Rough figures, taken from calculations and perturbed at random

{"compound": "monoclinic HfO2", "system": "(Al_Hf + Li_i) complex", "method": "approximate hybrid DFT (HSE06)", "remark": "some electrons of Al_Hf–Li_i(-1) may be the host's own", "pairing energy (> 0 is attractive) for Al_Hf⁻¹ + Li_i⁰ -> (Al_Hf-Li_i)⁻¹ [eV]": 1.03}